Estimates from a network trained on simulations for real and hypothetical materials (not calculations).

## Na3ErCl6 (space group No. 14)
ML-HSEsol results
formation energy from the elements: -2.29 eV atom⁻¹

## Si3MoN6 (space group No. 166)
ML-r2SCAN results
formation energy from the elements: -0.87 eV atom⁻¹

## ZnGeS2 (space group No. 166)
ML-r2SCAN results
formation energy from the elements: -0.40 eV atom⁻¹

## Ni2As2S5 (space group P2/m)
ML-r2SCAN+rVV10 results
formation energy from the elements: -0.28 eV atom⁻¹

## Al3Te3I (space group No. 62)
ML-r2SCAN+rVV10 results
formation energy from the elements: -0.54 eV atom⁻¹

## Mg4AlSnPd4 (space group No. 31)
ML-r2SCAN results
formation energy from the elements: -0.64 eV atom⁻¹

## Na2BaSnTe4 (space group No. 121)
ML-r2SCAN+rVV10 results
formation energy from the elements: -1.05 eV atom⁻¹

## Ag2ZnSnSe3S (space group No. 1)
ML-HSEsol results
formation energy from the elements: -0.45 eV atom⁻¹

## CaZr3N4 (space group No. 139)
ML-r2SCAN+rVV10 results
formation energy from the elements: -1.91 eV atom⁻¹

## Ca3Pd3Ge (space group Cmcm)
ML-r2SCAN results
formation energy from the elements: -0.73 eV atom⁻¹

## Ag5Al9TiS20 (space group No. 166)
ML-r2SCAN results
formation energy from the elements: -0.95 eV atom⁻¹

## ordered Sr1.5Ca0.5N (space group No. 12)
ML-r2SCAN+rVV10 results
formation energy from the elements: -0.75 eV atom⁻¹

## Gd4MgCd2O9 (space group P-1)
ML-r2SCAN0 results
formation energy from the elements: -3.01 eV atom⁻¹

## AlBi7Te4Se20 (space group No. 25)
ML-r2SCAN+rVV10 results
formation energy from the elements: -0.31 eV atom⁻¹

## Zr2GaSi4Ir4Pd4 (space group Pm)
ML-r2SCAN results
formation energy from the elements: -0.86 eV atom⁻¹

## Ta2NbN3 (space group P-6)
ML-r2SCAN results
formation energy from the elements: -1.34 eV atom⁻¹